Machine-learning estimates, not calculations

According to surrogate r2SCAN+rVV10, a film of tetragonal TiSb<sub>2</sub>(101) on cubic Co<sub>2</sub>MnSi(110) has an ideal work of separation of 2.51 J m-2.
According to surrogate r2SCAN+rVV10, fluorite-type NiSi<sub>2</sub>(110) with a CuZn(110) overlayer (remark: this method has passed no lab check, and failed one on pairs that react) has an ideal work of separation of 2.68 J m-2.